These calculated values have been blurred a little, so none is exact

4H-SiC, Ga_Si substitution next to a Ge_Si substitution by approximate HSE06 (remark: Ga_Si–Ge_Si(+1) may not be converged; at or just beyond a band edge in HSE06) → +1/0 level, VBM-referenced 0.27 eV